Estimated by a model fitted to DFT

β-PbF2 (110) covered by monoclinic ZrTe3 (001) / ML-estimated r2SCAN+rVV10 (remark: this method failed a lab check: work of separation) / work of separation 0.26 J/m²
Pmmm KAuO2(010) on Fd-3m ZnRh2O4(100) / ML-estimated r2SCAN+rVV10 / work of separation 1.22 J/m²
cubic AlAs (110) covered by tetragonal AgInS2 (110) / ML-estimated r2SCAN+rVV10 / work of separation 1.61 J/m²
orthorhombic LiB3O5 (210) covered by orthorhombic Cu3Ge (001) / ML-estimated r2SCAN+rVV10 (remark: this method failed a lab check: work of separation) / work of separation 0.5 J/m²
Pnma Cr3C(011) on Cmcm ScSi(111) / ML-estimated r2SCAN+rVV10 / work of separation 3.92 J/m²
anti-Ruddlesden-Popper Ca4P2O (110) covered by β-NaN3 (11-20) / ML-estimated r2SCAN+rVV10 / work of separation 0.52 J/m²
orthorhombic LiB3O5 (100) covered by monoclinic Lu2WO6 (001) / ML-estimated r2SCAN+rVV10 / work of separation 2.18 J/m²
R-3m MoB2(10-11) on Cmcm YGe3(001) / ML-estimated r2SCAN+rVV10 / work of separation 3.22 J/m²
orthorhombic Ag3Sn (100) covered by orthorhombic BaAg2 (011) / ML-estimated r2SCAN+rVV10 / work of separation 1.3 J/m²
cubic BaZrO3 (110) covered by hexagonal BN (0001) / ML-estimated r2SCAN+rVV10 / work of separation 0.46 J/m²
tetragonal Ga2AsP (100) [zincblende (110)] covered by AlB2-type YSi2 (11-20) / ML-estimated r2SCAN+rVV10 (remark: this method failed a lab check: work of separation) / work of separation 0.84 J/m²
rhombohedral Ba3Nb2O8 (0001) covered by rhombohedral B6P (01-12) / ML-estimated r2SCAN+rVV10 / work of separation 0.46 J/m²
tetragonal Nb3B2 (110) covered by rock-salt InTe (100) / ML-estimated r2SCAN+rVV10 / work of separation 2.55 J/m²
tetragonal Bi2OS2 (001) covered by fcc Au (111) / ML-estimated r2SCAN+rVV10 (remark: this method failed a lab check: work of separation) / work of separation 0.69 J/m²
orthorhombic TiSi (001) covered by bcc K (111) / ML-estimated r2SCAN+rVV10 / work of separation 0.88 J/m²
trigonal MgAl2C2 (0001) covered by monoclinic Ag2SiS3 (10-1) / ML-estimated r2SCAN+rVV10 / work of separation 0.69 J/m²
tetragonal Hf3Te2 (001) covered by cubic Cu3Au (110) / ML-estimated r2SCAN+rVV10 / work of separation 0.99 J/m²
orthorhombic InVO4 (010) covered by L21 Co2FeAl (111) / ML-estimated r2SCAN+rVV10 (remark: this method failed a lab check: work of separation) / work of separation 1.92 J/m²
TiO2 (112) [I4_1/amd] covered by cubic ZnS (110) / ML-estimated r2SCAN+rVV10 / work of separation 0.69 J/m²
I4/mmm TiH2(101) on I41/amd HfSiO4(110) / ML-estimated r2SCAN+rVV10 (remark: this method failed a lab check: work of separation) / work of separation 0.95 J/m²
cubic SiC2N4 (110) covered by hexagonal LiO (11-20) / ML-estimated r2SCAN+rVV10 / work of separation 0.65 J/m²
orthorhombic YSi (001) covered by tetragonal Nb5Ge3 (110) / ML-estimated r2SCAN+rVV10 / work of separation 2.78 J/m²
hexagonal NbAu2 (11-20) covered by TiSi2 (010) [Cmcm] / ML-estimated r2SCAN+rVV10 / work of separation 3.68 J/m²
Pnma HfSi(001) on Pnma Co2Si(100) / ML-estimated r2SCAN+rVV10 / work of separation 5.03 J/m²
orthorhombic KO (110) covered by tetragonal W5Si3 (100) / ML-estimated r2SCAN+rVV10 (remark: this method failed a lab check: work of separation) / work of separation 2.59 J/m²
P4/mmm MnPt(001) on Pm-3m PaIr3(110) / ML-estimated r2SCAN+rVV10 / work of separation 4.98 J/m²
rhombohedral RbSmS2 (0001) covered by orthorhombic K2S3 (110) / ML-estimated r2SCAN+rVV10 / work of separation 0.48 J/m²
tetragonal YPO4 (100) covered by hexagonal WN (10-10) / ML-estimated r2SCAN+rVV10 (remark: this method failed a lab check: work of separation) / work of separation 0.67 J/m²
wurtz-stannite AgCd2GaS4 (100) covered by rock-salt InTe (100) / ML-estimated r2SCAN+rVV10 (remark: this method failed a lab check: work of separation) / work of separation 0.52 J/m²
rhombohedral Sr2NI (10-11) covered by tetragonal MnGa (001) / ML-estimated r2SCAN+rVV10 (remark: this method failed a lab check: work of separation) / work of separation 0.77 J/m²
cubic SrF2 (110) covered by orthorhombic BaPd (010) / ML-estimated r2SCAN+rVV10 (remark: this method failed a lab check: work of separation) / work of separation 0.4 J/m²
tetragonal ZnGa2Te4 (100) covered by orthorhombic BaMgF4 (010) / ML-estimated r2SCAN+rVV10 / work of separation 0.17 J/m²